Machine-learning estimates, not calculations

Compound  Functional  Remark  Work of separation [J/m²]
Fm-3m ScB12(110) on Im-3m W(110)  estimated r²SCAN+rVV10  -  4.81
Cmcm NiB (010) on I4/mmm Sr₃Ti₂O₇ (001)  estimated r²SCAN+rVV10  this method failed a lab check: work of separation  0.75
P6₂22 NbSi₂ (0001) on F4̄3m CuI (111)B  estimated r²SCAN+rVV10  this method failed a lab check: work of separation  1.25
Fd3̄m LuRh₂ (111) on Pnma MoO₃ (100)  estimated r²SCAN+rVV10  this method failed a lab check: work of separation  3.56
N-terminated Ta₂N (1̄21̄1)/Al₃Sc (111) interface  estimated r²SCAN+rVV10  this method has passed no lab check, and failed one on pairs that react  2.96
Pa3̄ PdSb₂ (100) on P3̄m1 TiSe₂ (0001)  estimated r²SCAN+rVV10  -  0.39
Fm-3m Ac(100) on F-43m GaSb(100)  estimated r²SCAN+rVV10  this method failed a lab check: work of separation  2.21
P6/mmm SrAg₅ (0001) on Pm3̄m Ni₃Ge (111)  estimated r²SCAN+rVV10  -  2.48
Pm-3m LaMg(100) on Pnnm CrB4(100)  estimated r²SCAN+rVV10  -  3.97
Fm-3m Au(111) on P21/c MoO2(10-1)  estimated r²SCAN+rVV10  -  0.65
YF₃ (111)/Re (0001) interface  estimated r²SCAN+rVV10  this method failed a lab check: a work of adhesion's change between two substrates  0.66
P6₃/mmc TiSe (101̄0) on Cmcm HfGe₂ (001)  estimated r²SCAN+rVV10  -  1.26